Machine-learning estimates, not calculations

[ML-estimated r²SCAN+rVV10] C2/m CuAl(001) on I4/mmm Cs2HgO2(001) (remark: this method failed a lab check: work of separation): work of separation = 0.53 J/m²
[ML-estimated r²SCAN+rVV10] film of Cmcm NiB(010) on R32 Ni3Se2(10-11): work of separation = 1.89 J/m²